Surrogate-model predictions

diamond-cubic Ge (Fd-3m), substitutional C dopant adjacent to a substitutional Sb dopant | surrogate HSE06 | binding energy of the complex for (C_Ge-Sb_Ge)^{+} formed from C_Ge^{0} + Sb_Ge^{+} (positive = bound) -0.05 eV
alpha-Al2O3, O-site Ga adjacent to a Cr interstitial defect | ML-HSE06 | binding energy of the complex for Fermi level at the conduction band minimum (positive = bound) 0.72 eV
wurtzite GaN, Zr hopping between interstitial positions, +4 charge state | ML-r²SCAN | migration barrier 1.74 eV
4H-SiC, Si-site Al adjacent to Si-site Cl | estimated HSE06 | binding energy of the complex for (Al_Si-Cl_Si)^{0} formed from Al_Si^{-} + Cl_Si^{+} (positive = bound) 0.73 eV
zinc-blende BN, B-site Si adjacent to a Li interstitial defect | ML-HSE06 | binding energy of the complex for (Si_B-Li_i)^{0} formed from Si_B^{+} + Li_i^{-} (positive = bound) 2.55 eV
diamond cubic Si (Fd-3m), substitutional B dopant adjacent to a substitutional La dopant | surrogate HSE06 | binding energy of the complex for (B_Si-La_Si)^{0} formed from B_Si^{-} + La_Si^{+} (positive = bound) 1.1 eV
zinc-blende InP (F-43m), Cu interstitial defect adjacent to a H interstitial defect | ML-estimated HSE06 (remark: shallow levels aren't counted) | transition level ε(2+/0) measured from the VBM 0.8 eV
HfZrO4 (Pc), Ge on Zr's site next to La on Zr's site, an ordered alloy | estimated HSE06 | binding energy of the complex for (Ge_Zr-La_Zr)^{0} formed from Ge_Zr^{0} + La_Zr^{0} (positive = bound) 0.67 eV